All results below come from a machine-learned surrogate that estimates what the named method would give; none is a calculation or measurement. Some random noise has been added.

At the ML-estimated r²SCAN level, the separation energy per unit area (after relaxation, impurity kept on the side that minimizes the energy) for the Cr(110)/SrF<sub>2</sub>(111) (fluorite structure) stack with 6.1e14 atoms/cm² of F between the layers (remark: not checked against measurements) is 0.5 J m⁻².
ML-estimated r²SCAN relaxed separation work for Nb(110) on ZrO<sub>2</sub>(100) (polar orthorhombic hafnia structure) with 6.5 atoms/nm² of O trapped beneath the film (remark: not checked against measurements): 1.5 J m⁻².
Modelling Au(111) on AlF<sub>3</sub>(01-12) (rhombohedral trifluoride structure) with 9.7e14 Ti atoms per square centimetre trapped beneath the film (remark: this method failed a lab check: a work of adhesion's change between two substrates) with ML-estimated r²SCAN+rVV10, one finds that the interfacial work of separation (both surfaces relaxed, impurity retained by the one that binds it more strongly) is about 0.9 J m⁻².
In the ML-estimated r²SCAN+rVV10 description of Ag(111) on NiGe(111) (MnP structure) with Zr impurities at 4.9e14 cm⁻² trapped beneath the film (remark: this method has passed no lab check, and failed one on pairs that react), the work of separation after relaxation is 2.3 J m⁻².
If you need the relaxed separation work for an interface holding 5.0 atoms of N per square nanometre between Pd(111) and Nb<sub>2</sub>O<sub>5</sub>(111) (B-type pentoxide structure) (remark: this method failed a lab check: a work of adhesion's change between two substrates), ML-estimated r²SCAN+rVV10 gives 0.8 J m⁻².
What does ML-estimated r²SCAN+rVV10 give for the interfacial work of separation of a layer of Ag(001) on a substrate of HfC(001) (rock salt structure) with S at 14.0 atoms per nm² sandwiched between them (remark: this method has passed no lab check, and failed one on pairs that react)? about 1.2 J m⁻².
For Fe(110) in contact with B-terminated TiB<sub>2</sub>(0001) (aluminium diboride structure) across an interface containing 0.89 ML of F (remark: not checked against measurements), the ML-estimated r²SCAN relaxed separation work (lower of the values for leaving the impurity on the film or on the substrate) is about 0.6 J m⁻².
The ML-estimated r²SCAN+rVV10 relaxed work of separation (impurity left on the energetically preferred surface) for C-terminated WC(0001) (tungsten carbide structure) coated with Cr(110), with Ti at 3.4 atoms per nm² at the boundary (remark: this method has passed no lab check, and failed one on pairs that react) is 4.70 J m⁻².
Going by ML-estimated r²SCAN, the relaxed interfacial work of separation for an overlayer of Sc(0001) on MgAl<sub>2</sub>O<sub>4</sub>(001) (spinel structure) with Cl at 2.3 atoms per nm² at the buried interface (remark: not checked against measurements) should be 0.32 J m⁻².
System: the Cd(0001)/B-terminated AlB<sub>2</sub>(0001) (aluminium diboride structure) junction incorporating 12.9 F atoms per square nanometre (remark: not checked against measurements); functional: ML-estimated r²SCAN; interfacial work of separation: 0.4 J m⁻².
System: Au(001) on MgO(001) (rock salt structure) with an amount of Cr equivalent to 0.30 ML trapped beneath the film (remark: this method failed a lab check: a work of adhesion's change between two substrates); functional: ML-estimated r²SCAN+rVV10; relaxed separation work (lower of the values for leaving the impurity on the film or on the substrate): 0.7 J m⁻².
The relaxed interfacial work of separation for an interface holding N at 2/3 monolayer coverage between Ni(001) and LiF(110) (rock salt structure) (remark: not checked against measurements), according to ML-estimated r²SCAN, is 0.2 J m⁻².
[ML-estimated r²SCAN] The film-substrate work of separation (including relaxation, with the impurity remaining on the surface where it is more stable) for the In(101)/LiNbO<sub>3</sub>(11-20) (lithium niobate structure) boundary decorated with P at a dose of 7.9e14 cm^-2 (remark: not checked against measurements) is 0.31 J m⁻².
The relaxed work of separation (cost per unit area of detaching the film, with the impurity on the more favourable face) for a layer of Pt<sub>3</sub>Sn(111) on a substrate of S-terminated Ti<sub>2</sub>SC(0001) (211 MAX structure) with 13.0 B atoms per square nanometre sandwiched between them (remark: this method has passed no lab check, and failed one on pairs that react), according to ML-estimated r²SCAN+rVV10, is about 2.1 J m⁻².
For reference, the ML-estimated r²SCAN+rVV10 relaxed interfacial work of separation for the In(101)/TiO2-terminated SrTiO<sub>3</sub>(001) (cubic perovskite structure) interface with N at a coverage of 0.38 ML (remark: this method failed a lab check: a work of adhesion's change between two substrates) is 1.00 J m⁻².
